Approximate values from a learned model (not simulated directly):

ML-r2SCAN with hybrid band edges gives an amorphous SiN0.19O1.71 gate dielectric on InGaP2 (remark: a learned potential made the glass; this method failed a lab check) a conduction band discontinuity ΔEc (positive if higher in Si1O1.71N0.19) of 3.77 eV.
ML-r2SCAN with hybrid band edges gives an amorphous Ge0.9Mg0.1O1.9 gate dielectric on 1L MoSe2 (remark: a learned potential made the glass; this method failed a lab check) a conduction band discontinuity ΔEc (positive if higher in Ge0.9Mg0.1O1.9) of 0.18 eV.